| Crystal | Symmetry | Functional | Stiffness matrix element C$_{13}$ [GPa] |
|---|---|---|---|
| MnV6O11 | Cc | ML-r2SCAN+U | 146 |
| Y3MnPt2Sb3 | P-62m | ML-r2SCAN meta-GGA | 66 |
| SrAuIn$_2$Ga | I4mm, no. 107 | ML-r2SCAN meta-GGA | 47 |
| Au$_2$As | C2/m, no. 12 | ML-r2SCAN meta-GGA | 81 |
| Sm$_2$Mo$_3$Si$_4$ | P2$_1$/c, no. 14 | ML-r2SCAN meta-GGA | 89 |
| Ba$_{15}$Ca$_8$Si$_{10}$Sb$_2$ | I4/mmm, no. 139 | ML-r2SCAN meta-GGA | 16 |
| Zn3Ir3Cu2B | P-62m | ML-r2SCAN meta-GGA | 151 |
| La$_2$Ni$_2$Pd | P-6m2, no. 187 | ML-r2SCAN+rVV10 | 63 |
| SiTiPt$_2$Cu$_2$Al$_2$ | P-4m2, no. 115 | ML-r2SCAN meta-GGA | 171 |
| ZrRh2Ir | P4/mmm | ML-r2SCAN meta-GGA | 190 |
| Ba2AgGe2 | Cm | ML-r2SCAN meta-GGA | 23 |
| Zr$_2$Nb$_2$Rh | I4/mmm, no. 139 | ML-r2SCAN meta-GGA | 116 |
| alpha-Cu$_2$As$_2$O$_7$ | - | ML-r2SCAN meta-GGA | 55 |
| Cu$_2$AgGa$_4$ | R-3m, no. 166 | ML-r2SCAN meta-GGA | 66 |
| Ge2Ni3Al | R-3m | ML-r2SCAN meta-GGA | 96 |
| FrBi$_2$F$_7$ | Cmmm, no. 65 | ML-r2SCAN meta-GGA | 36 |
| NiPdP$_4$ | P2/m, no. 10 | ML-r2SCAN meta-GGA | 77 |
| Rh2H4ClN3 | P21/c | ML-r2SCAN+rVV10 | 34 |
| C$_{12}$H$_8$MnN$_8$ | P2$_1$, no. 4 | ML-r2SCAN+rVV10 | 12 |
| C4H4Br4Cl2 | P21/c | ML-r2SCAN+rVV10 | 7 |
| Y3Zr2Al7 | R-3m | ML-r2SCAN meta-GGA | 47 |
| Zr32FeCu7Pd8 | P4/mcc | ML-r2SCAN meta-GGA | 94 |
| Ba$_2$LuGaO$_5$ | P2$_1$/c, no. 14 | ML-r2SCAN meta-GGA | 56 |
| Zr$_2$Cu$_4$AlGe$_3$ | P-4m2, no. 115 | ML-r2SCAN meta-GGA | 103 |
| Zn$_3$InSe$_2$ | I4/mmm, no. 139 | ML-r2SCAN meta-GGA | 29 |
| HfAgBi | P4/nmm, no. 129 | ML-r2SCAN meta-GGA | 53 |
| CaY$_2$In | P-3, no. 147 | ML-r2SCAN meta-GGA | 21 |
| ScBa$_2$ | Cmmm, no. 65 | ML-r2SCAN meta-GGA | 6 |
| Ni$_2$Fe$_3$W(SO$_4$)$_6$ | R3, no. 146 | ML-r2SCAN+U | 68 |
| ScZnIn$_3$Fe$_9$O$_4$ | P4/nmm, no. 129 | ML-r2SCAN meta-GGA | 89 |
| MgAu$_2$S$_4$ | I-4, no. 82 | ML-r2SCAN meta-GGA | 32 |
| BaNa2Zn2Si4O14 | C2 | ML-r2SCAN+U and HSE06 | 47 |